Estimates for ideal, clean interfaces

tetragonal Y$_{2}$BiO$_{2}$(001)/tetragonal V$_{8}$N(100) junction / surrogate r²SCAN+rVV10 / work of separation per unit area: 3 J m-2
Zr(0001) on W5Si3(101) (W5Si3 structure) / surrogate r²SCAN+rVV10 (remark: this method has passed no lab check, and failed one on pairs that react) / interface separation energy: 4.5 J m-2
hexagonal Pd$_{2}$Ge(10$\bar{1}$0)/hexagonal Hf$_{5}$Si$_{3}$(10$\bar{1}$1) junction / surrogate r²SCAN+rVV10 / work of separation per unit area: 3.7 J m-2
F-43m BP(100) on Fm-3m LiBr(100) / surrogate r²SCAN+rVV10 / work of separation per unit area: 0.4 J m-2
orthorhombic PbZrO$_{3}$(001)/cubic CsCl(100) junction / surrogate r²SCAN+rVV10 / work of separation per unit area: 0.7 J m-2
Fm-3m HoN(100) on I-42m Zr3GeO8(001) / surrogate r²SCAN+rVV10 / work of separation per unit area: 1.8 J m-2
Ruddlesden-Popper Ba$_{2}$ZrS$_{4}$(110)/cubic ZnS(110) junction / surrogate r²SCAN+rVV10 / work of separation per unit area: 0.5 J m-2
P63/mmc Ru(10-10) on I-42d MgGeP2(101) / surrogate r²SCAN+rVV10 (remark: this method failed a lab check: work of separation) / work of separation per unit area: 2.9 J m-2